Read every value below as a machine-learned estimate of what the stated method would give, not as a calculation or measurement. Some random noise has been added.

Next is a layer of TiN(001) on a substrate of OsO2(110) (rutile structure) with 0.20 ML of Cr sandwiched between them (remark: this method has passed no lab check, and failed one on pairs that react), where surrogate r2SCAN+rVV10 puts the interfacial work of separation (both surfaces relaxed, impurity retained by the one that binds it more strongly) at 2.40 J/m².
Surrogate r2SCAN+rVV10 predicts the film-substrate work of separation (including relaxation, with the impurity remaining on the surface where it is more stable) for the Ag(001)/SnO2(101) (rutile structure) interface with Cl at a dose of 4.3e14 cm^-2 (remark: this method failed a lab check: a work of adhesion's change between two substrates) to be 0.91 J/m².
Turning to Ir(111) on Nb2O5(110) (B-type pentoxide structure) with 4.1 C atoms per square nanometre trapped beneath the film (remark: this method failed a lab check: a work of adhesion's change between two substrates), the surrogate r2SCAN+rVV10 work of adhesion (energy per area to part the interface into relaxed surfaces, leaving the impurity where the energy is lower) amounts to 0.77 J/m².
Note that the surrogate r2SCAN relaxed interfacial work of separation for an interface holding 2/3 ML of Cl between Cu(001) and B-ended TaB2(0001) (aluminium diboride structure) (remark: not checked against measurements) is 0.0 J/m².
The short answer is that the surrogate r2SCAN relaxed interfacial work of separation for B-ended ReB2(0001) (rhenium diboride structure) coated with Cu(111), with 13.8 atoms/nm² of S at the boundary (remark: not checked against measurements) is 0.5 J/m².
We report the surrogate r2SCAN+rVV10 relaxed interfacial work of separation for the Ir(111)/M′-fergusonite-type YTaO4(010) interface after the addition of a sheet density of 1.4e15 N atoms per cm² (remark: this method failed a lab check: a work of adhesion's change between two substrates) as about 0.3 J/m2.
When an overlayer of Ni(001) on Mg-ended cubic perovskite-type KMgF3(001) with C impurities at 1.1e15 cm⁻² at the buried interface (remark: not checked against measurements) is treated with surrogate r2SCAN, the work of separation is 0.3 J/m2.
According to surrogate r2SCAN, the relaxed work of separation (cost per unit area of detaching the film, with the impurity on the more favourable face) for the interface between W(110) and Pd2Si(10-11) (Fe2P structure) containing 8.2e14 P atoms per square centimetre (remark: not checked against measurements) equals 1.6 J/m².
For the Mg(0001)/V-ended V3Si(001) (A15 structure) interface after the addition of O impurities at 2.8e14 cm⁻² (remark: not checked against measurements), surrogate r2SCAN gives the relaxed separation energy per unit area as about 1.45 J/m².
Turning to the Ir(111)/MoB2(10-14) (rhombohedral MoB2 structure) interface after the addition of an amount of H equivalent to 0.42 ML (remark: not checked against measurements), the surrogate r2SCAN work of separation after relaxation amounts to 2.1 J/m².
Within the surrogate r2SCAN+rVV10 approximation, the work of separation after relaxation for the Na(110)-on-rhombohedral perovskite-type LaAlO3(11-20) interface carrying 3.7 atoms of N per square nanometre (remark: this method failed a lab check: a work of adhesion's change between two substrates) takes the value 0.95 J/m2.
We consider a layer of Al(111) on a substrate of rock salt-type HfC(110) with a sheet density of 6.0e14 S atoms per cm² sandwiched between them (remark: this method has passed no lab check, and failed one on pairs that react), for which the surrogate r2SCAN+rVV10 relaxed separation energy per unit area is 2.26 J/m2.
The surrogate r2SCAN result for the relaxed separation work of the Hf(0001)-on-Pd2Si(11-21) (Fe2P structure) interface carrying Ti at an areal density of 2.8 nm^-2 (remark: not checked against measurements) is about 3.0 J/m2.
Note on Pd(111) on ZrO2(110) (polar orthorhombic hafnia structure) with Zr impurities at 6.7e14 cm⁻² where the two meet (remark: this method failed a lab check: a work of adhesion's change between two substrates): work of separation after relaxation with surrogate r2SCAN+rVV10 is about 2.5 J/m².
